# Neural-network predictions for real and hypothetical materials

Compound & Functional & Remark & n-type barrier height [eV] \\
\hline
monolayer WS2 on NbS2 & ML-r2SCAN+rVV10 with HSE06 band edges & this method failed a lab check & 1.98 \\
MoSi₂(110) contact to GaTe monolayer & ML-r2SCAN+rVV10 with HSE06 band edges & this method failed a lab check & 0.49 \\
Ir(111) contact to MoSSe monolayer (Se side down) & ML-r2SCAN+rVV10 with HSE06 band edges & this method failed a lab check & 1.02 \\
monolayer phosphorene on Y(10-10) & ML-r2SCAN+rVV10 with HSE06 band edges & this method failed a lab check & 0.88 \\
Ru(101̄0) contact to WS₂ monolayer & ML-r2SCAN+rVV10 with HSE06 band edges & this method failed a lab check & 0.87 \\
RuAl(110) contact to HfS₂ monolayer & ML-r2SCAN+rVV10 with HSE06 band edges & this method failed a lab check & 0.46 \\
Cd(0001) contact to BiOCl monolayer & ML-r2SCAN+rVV10 with HSE06 band edges & this method failed a lab check & -0.36 \\
TaN(110) contact to PdSe₂ monolayer & ML-r2SCAN+rVV10 with HSE06 band edges & this method failed a lab check & 1.19 \\
Rh(111) contact to MoSi₂N₄ monolayer & ML-r2SCAN+rVV10 with HSE06 band edges & this method failed a lab check & 0.72 \\
NbC(100) contact to GeSe monolayer & ML-r2SCAN+rVV10 with HSE06 band edges & this method failed a lab check & 0.49 \\
monolayer GaTe on TiTe2 & ML-r2SCAN+rVV10 with HSE06 band edges & this method failed a lab check & 1.33 \\
monolayer SnS2 on Pt(100) & ML-r2SCAN+rVV10 with HSE06 band edges & this method failed a lab check & 0.40 \\